Estimated by a model fitted to DFT

Within ML-predicted r²SCAN+rVV10, Immm Rb2PtS2(011) on P-3m1 HfS2(0001) is found to have a W_sep of 0.4 J/m².

Within ML-predicted r²SCAN+rVV10, Pm-3m TmIn3(100) on F-43m CdTe(100) (remark: this method failed a lab check: work of separation) is found to have a W_sep of 1.2 J/m².

Within ML-predicted r²SCAN+rVV10, γ′-Cu3Al(021) deposited on cubic C(111) (remark: this method failed a lab check: work of separation) is found to have a W_sep of 4.2 J/m².

hexagonal WC(10-10) deposited on pyrite-type PtAs2(110) was studied in ML-predicted r²SCAN+rVV10 (remark: this method failed a lab check: work of separation), where its W_sep equals 2.5 J/m².

orthorhombic ZrGe2(021) deposited on tetragonal Cs2HgO2(101) was studied in ML-predicted r²SCAN+rVV10 (remark: this method failed a lab check: work of separation), where its W_sep equals 0.4 J/m².

Fm-3m Cu(111) on Im-3m Li(111) was studied in ML-predicted r²SCAN+rVV10, where its W_sep equals 2 J/m².

Fd-3m Ti2C(111) on P3121 IrGe4(0001) was studied in ML-predicted r²SCAN+rVV10, where its W_sep equals 4.4 J/m².

double perovskite Ca3WO6(010) deposited on monoclinic Ga2Se3(010) was studied in ML-predicted r²SCAN+rVV10, where its W_sep equals 1.2 J/m².